{"formula": "NaPS₄Zn", "sg": "No. 82", "xc": "ML-r2SCAN+rVV10", "electron mass (along c) [m_e]": 1.88}
{"formula": "CuGeO₇Sm₃", "sg": "No. 173", "xc": "ML-r²SCAN", "electron mass (along c) [m_e]": 0.50}
{"formula": "BaYLiSeS2", "sg": "Cmcm", "xc": "ML-r2SCAN+rVV10", "electron mass (along c) [m_e]": 0.75}
{"formula": "HN₃PbSeZr₂", "sg": "No. 61", "xc": "ML-r2SCAN+rVV10", "electron mass (along c) [m_e]": 1.59}